Surrogate-model predictions for materials that may not exist.

Within ML-r²SCAN, the (112) facet of orthorhombic Ni6RhSi (Cmmm, orthorhombic) is found to have a surface energy of 2.09 J/m^2.
The (0001) surface of LaIr (R-3m) was studied in ML-r2SCAN+rVV10, where its surface energy equals 0.60 J/m^2.
Within ML-r²SCAN, the (210) surface of La8CrNi8Bi7 (F-43m) is found to have a surface energy of 0.95 J/m^2.
Within ML-r²SCAN, the (001) surface of Ag2MgBr4 (Cmmm) is found to have a surface energy of 0.16 J/m^2.